Output of a DFT surrogate for known or invented materials

When substitutional Cl on the O site (ClO) in NZP-type KZr₂(AsO₄)₃ is calculated with ML-HSE (remark: further charges may be stable), the trap level Et − Ev (+/0) is 3.5 eV.
When non-crystalline (B₂O₃)₀.₃₅₆(SiO₂)₀.₄₈₅(La₂O₃)₀.₁₅₉ is calculated with ML-r2SCAN+rVV10 (remark: a learned potential made the glass), the formation energy per atom (E_form) is -3.0 eV/atom.
When ScNbB2 (Amm2) is calculated with ML-r²SCAN, the predicted bandgap is 0.0 eV.
We ran ML-r²SCAN on a film of ZrIr₃ on AlGaN₂(101̄0) and found that its areal energy density of the interface is 1.7 J/m².
We ran ML-HSE06 + spin-orbit coupling on gallium antimonide/InAsP (P fraction 0.5) grown on GaP(001) (remark: this method failed a lab check) and found that its conduction band offset Ec(InAs₀.₅P₀.₅) − Ec(GaSb) is -0.3 eV.
When non-crystalline Ge₁₃Te₈₇ (at.%) is calculated with ML-r2SCAN+D3 (remark: a learned potential made the glass), the formation energy per atom (ΔEf) is 0.1 eV/atom.
When Er₂O₂Te (I4/mmm) is calculated with ML-r²SCAN, the G-modulus is 45 GPa.
When the MnAu₈(301) surface (I4/mmm) is calculated with ML-RPBE, the RPBE ΔE_ads(*H) is 0.3 eV.
When CsZn₂(TeO₃)₂(OH) (P1̄) is calculated with ML-r²SCAN, the hole effective mass mp* is 7 m_e.
We ran ML-r2SCAN+rVV10 on Dy5CoSb2 (Imm2) (remark: 4f levels left out) and found that its predicted bandgap is 0.0 eV.
When Ca2Sc10ZnGa6Ag3 (Cc) is calculated with ML-r²SCAN, the E_form is -0.5 eV/atom.
When MgCdSe₂ (I4̄2d) is calculated with ML-DD-r2SCANH with spin-orbit coupling, the predicted bandgap is 3.1 eV.
When non-crystalline Si₀.₅₆B₀.₂₉Al₀.₁₅O₁.₁₄N₀.₄₂ is calculated with ML-r2SCAN with HSE06's shift (remark: a learned potential made the glass; this method failed a lab check), the predicted Tauc-plot optical bandgap is 5.6 eV.
When HfTi₄Rh (C2/m) is calculated with ML-r²SCAN, the G-modulus is 66 GPa.
We ran ML-r²SCAN on Sc₅Bi₃Se (P6₃/mcm) and found that its E_form is -1.0 eV/atom.
When FeCo₃Cu₅SiRu₄ (C2) is calculated with ML-r²SCAN, the compression modulus is 210 GPa.
We ran ML-HSE on non-crystalline Si₈Sb₁₁S₈₁ (at.%) (remark: a learned potential made the glass) and found that its predicted Eg excluding tail states is 2.6 eV.
We ran ML-r²SCAN on a film of trichromium silicide on beryllium telluride (001) and found that its areal energy density of the interface is 2.3 J/m².
When the zirconium(0001)/tantalum pentoxide (110) interface is calculated with ML-r2SCAN+rVV10 with HSE06 band edges, the n-SBH is 0.6 eV.
When La₃Y₂Mg₃ (Immm) is calculated with ML-r²SCAN, the compression modulus is 34 GPa.
When Ca3As2 (P31m) is calculated with ML-GGA-PBEsol, the G-modulus is 19 GPa.
When Ba2Ag2SeSF2 (P4mm) is calculated with ML-r²SCAN, the average electron effective mass is 0.4 m_e.
When In₀.₅Ga₀.₅As₀.₄₃₇₅P₀.₅₆₂₅/InGaAs (In fraction 0.5) grown on AlAs(001) is calculated with ML-HSE06 + spin-orbit coupling (remark: this method failed a lab check), the valence band offset Ev(In₀.₅Ga₀.₅As₀.₄₃₇₅P₀.₅₆₂₅) − Ev(In₀.₅Ga₀.₅As) is -0.3 eV.
When a film of Mg₂Cu on H-terminated diamond(110) is calculated with ML-r²SCAN, the areal energy density of the interface is 0.0 J/m².
When amorphous Zr55Si45 oxide is calculated with ML-r2SCAN+rVV10 (remark: a learned potential made the glass), the E-modulus is 96 GPa.
We ran ML-r2SCAN+rVV10 on Ca₃CuAu (C2/m) and found that its E_form is -0.4 eV/atom.
We ran ML-r²SCAN on LiTlNiF6 (P42nm) and found that its E_form is -2.3 eV/atom.
When Fm-3m AgBr(100) on I-4 Cu2ZnSnS4(100) is calculated with ML-r2SCAN+rVV10 with HSE06 band edges, the valence band offset Ev(AgBr) − Ev(Cu₂ZnSnS₄) is 0.2 eV.
When the (01-15) surface of MoTe4 (R-3m) is calculated with an ML model of the study of adsorption in HSE06 (starting from r2SCAN's structures), the adsorption energy E_ads of CH₃ calculated with the HSE06 hybrid functional is 1.1 eV.
When a palladium silicide (0001)/hexagonal gallium nitride (101̄0) Schottky contact is calculated with ML-r2SCAN+rVV10 with HSE06 band edges (remark: this method failed a lab check), the n-SBH is 1.3 eV.
We ran ML-r²SCAN on non-crystalline La₂O₃–GeO₂ (88.7 mol% La₂O₃, 11.3 mol% GeO₂) (remark: a learned potential made the glass) and found that its static dielectric constant ε0 is 26.
When BaHg₂Tl₂ (P4₂/mnm) is calculated with ML-r2SCAN, quasi-harmonic to first order, the average linear CTE at room temperature (r2SCAN) is 25 ×10⁻⁶ K⁻¹.